# Estimates from a network trained on simulations for known or invented materials (not simulated directly)

Calculations on LiIr5S8 [F-43m] with ML-DFT (r2SCAN) yield a position of the lowest plasmon resonance of 21.9 eV.
Calculations on Y₃Ta₄Ti₃Zn₁₂Pt₁₂ [P4mm, No. 99] with ML-DFT (r2SCAN) yield a bare intraband plasma frequency ħω_p of 2.73 eV.